Surrogate-model predictions

Q: What does surrogate HSE06 give for Sc occupying one Mo site and an extra Co atom between lattice sites on neighbouring sites in molybdenite (MoS2) (space group P63/mmc) (remark: shallow levels aren't counted)?
A: The ε(0/-1) referenced to the valence band edge is 0.22 eV.

Task: estimate the ML-estimated HSE06 result for Na at a site normally held by Si and the Al_Hf substitutional defect on neighbouring sites in hafnon, HfSiO4 (remark: shallow levels aren't counted).
Answer: thermodynamic -3/-4 level above the valence band 3.39 eV

Task: estimate the ML-estimated HSE06 result for a nitrogen atom occupying an oxygen site paired with sodium substituting for zirconium in m-ZrO2 (remark: shallow levels aren't counted).
Answer: +4/+3 charge-state transition energy above the VBM 1.07 eV

Q: What does ML-predicted HSE06 give for Cl on O's site next to Sn on Al's site in sapphire (Al2O3) (remark: shallow levels aren't counted)?
A: The ε(0/-2) above the valence band maximum is 7.75 eV.

Q: What does estimated HSE06 give for a complex of Mn on the Hf sublattice and an extra N atom between lattice sites at nearest-neighbour separation in baddeleyite-type HfO2 (remark: shallow levels aren't counted)?
A: The energy of the +1/0 transition above the valence band top is 2.06 eV.

Q: What does estimated HSE06 give for carbon in place of one gallium atom paired with sodium on the gallium site in wurtzite GaN (space group P63mc) (remark: shallow levels aren't counted)?
A: The location of ε(0/-1) above the valence band edge is 1.27 eV.

Q: What does ML-HSE06 give for the Y_La-Cl_i pair in hexagonal La2O3 (space group P-3m1) (remark: shallow levels aren't counted)?
A: The (+2/+1) level measured from the valence band maximum is 0.5 eV.

Task: estimate the ML-estimated HSE06 result for Ag in place of one Sc atom next to Cu substituting for Sc in cubic Sc2O3 (remark: shallow levels aren't counted).
Answer: ε(-2/-3) − E_V 2.6 eV

Task: estimate the ML-HSE06 result for the Pd_C-O_i pair in C (space group Fd-3m) (remark: shallow levels aren't counted).
Answer: 0/-1 level, VBM-referenced 3.19 eV

Q: What does ML-estimated HSE06 give for the Mg-on-Si substitution and Na at a site normally held by Si side by side in alpha-quartz SiO2 (remark: shallow levels aren't counted)?
A: The position of the -3/-4 level above the VBM is 5.15 eV.

Q: What does ML-estimated HSE06 give for Cl in place of one Si atom paired with a C atom at an interstitial site in silicon (remark: shallow levels aren't counted)?
A: The transition level for 0/-1 relative to the VBM is 1.02 eV.

Q: What does ML-HSE06 give for a nearest-neighbor pair of In on the W site and Ga at a S site in 2H-WS2 (space group P63/mmc) (remark: shallow levels aren't counted)?
A: The -1/-2 level relative to the VBM is 1.15 eV.

Task: estimate the ML-estimated HSE06 result for an extra, interstitial potassium atom beside a V_Al vacancy in wurtzite AlN (remark: shallow levels aren't counted).
Answer: transition level above valence band (-1/-2) 2.28 eV

Q: What does ML-predicted HSE06 give for one P atom in place of a host Y atom in the first coordination shell of Zr on the Y sublattice in cubic Y2O3 (remark: shallow levels aren't counted)?
A: The -1/-2 level, VBM-referenced is 5.02 eV.

Task: estimate the ML-predicted HSE06 result for substitutional Ti on the Zn site immediately neighbouring substitutional Mo on the Zn site in zinc-blende ZnSe (remark: shallow levels aren't counted).
Answer: thermodynamic +2/+1 level above the valence band 1.06 eV

Q: What does ML-predicted HSE06 give for the As_O-Si_Ga complex in β-Ga2O3 (remark: shallow levels aren't counted)?
A: The location of ε(+7/+6) above the valence band edge is 0.03 eV.

Task: estimate the estimated HSE06 result for a nearest-neighbor pair of Si replacing a Sn atom and substitutional N on the O sublattice in rutile SnO2 (remark: shallow levels aren't counted).
Answer: (+2/0) level measured from the valence band maximum 1.26 eV

Q: What does ML-HSE06 give for interstitial H next to interstitial K in α-quartz GeO2 (remark: shallow levels aren't counted)?
A: The transition level above valence band (+2/0) is 3.64 eV.

Task: estimate the ML-estimated HSE06 result for substitutional Hf on the Al site with B at a site normally held by Al as its nearest neighbour in rhombohedral LaAlO3 (remark: shallow levels aren't counted).
Answer: +3/+2 charge-state transition energy above the VBM 0.08 eV

Task: estimate the surrogate HSE06 result for the F_i defect in the first coordination shell of the Au_Si substitutional defect in 4H-SiC (space group P63mc) (remark: shallow levels aren't counted).
Answer: 0/-1 level relative to the VBM 1.38 eV

Q: What does surrogate HSE06 give for Be on In's site next to C on P's site in zinc-blende InP (remark: shallow levels aren't counted)?
A: The +2/+1 level, VBM-referenced is 0.24 eV.

Q: What does ML-HSE06 give for a single Fe interstitial paired with interstitial F at nearest-neighbour distance in zinc-blende GaP (remark: shallow levels aren't counted)?
A: The ε(+1/0) above the valence band maximum is 0.1 eV.

Task: estimate the estimated HSE06 result for Cd substituting for Si adjacent to interstitial H in zircon-type ZrSiO4 (remark: shallow levels aren't counted).
Answer: -1/-3 thermodynamic level (from VBM) 5.64 eV

Task: estimate the ML-HSE06 result for the first-neighbour pair formed by a vacancy left by a missing Mg atom and Sr on the Mg sublattice in MgO (space group Fm-3m) (remark: shallow levels aren't counted).
Answer: energy of the 0/-1 transition above the valence band top 1.18 eV

Q: What does ML-HSE06 give for a nearest-neighbor pair of a Ni interstitial and an O vacancy in ceria (CeO2) (space group Fm-3m) (remark: shallow levels aren't counted)?
A: The transition level above valence band (+4/+3) is 1.8 eV.

Task: estimate the estimated HSE06 result for a nearest-neighbor pair of a Li atom occupying a B site and La in place of one B atom in bulk hexagonal BN (remark: shallow levels aren't counted).
Answer: location of ε(-1/-2) above the valence band edge 3.49 eV

Task: estimate the ML-estimated HSE06 result for the Ge_Ca-Ti_Ca pair in fluorite CaF2 (remark: shallow levels aren't counted).
Answer: ε(-2/-3) above the valence band maximum 9.29 eV

Task: estimate the ML-estimated HSE06 result for P on Si's site next to Sr on Si's site in sinoite (Si2N2O) (remark: shallow levels aren't counted).
Answer: ε(0/-1) referenced to the valence band edge 1.95 eV

Task: estimate the estimated HSE06 result for a complex of a titanium atom occupying a tungsten site and a Mn_i interstitial in bulk 2H-WSe2 (remark: shallow levels aren't counted).
Answer: +1/0 level relative to the VBM 0.9 eV

Q: What does ML-estimated HSE06 give for the Se-on-As substitution paired with the Cl_As substitutional defect at nearest-neighbour distance in zinc-blende GaAs (space group F-43m) (remark: shallow levels aren't counted)?
A: The (+3/+1) level measured from the valence band maximum is 0.61 eV.

Task: estimate the estimated HSE06 result for a complex of the Y-on-In substitution and the Nb-on-In substitution at nearest-neighbour separation in CuAu-I ordered InGaAs2 (space group P-4m2) (an ordered alloy) (remark: shallow levels aren't counted).
Answer: transition level for +2/0 relative to the VBM 0.28 eV

Task: estimate the estimated HSE06 result for the As_Ge-Br_Ge complex in α-Ge (remark: shallow levels aren't counted).
Answer: thermodynamic charge transition level (+1/0) from the valence band 0.54 eV